rhombohedral GaMn<sub>6</sub>PtBa<sub>2</sub> (space group R-3m)
functional: ML-DFT-r2SCAN
absorptive part of the interband relative permittivity at 2 eV: 16.5

hexagonal Zn<sub>3</sub>PdSn<sub>3</sub>Si<sub>2</sub> (space group P-62m)
functional: ML-DFT-r2SCAN
reflectivity at the dip: 68.1 %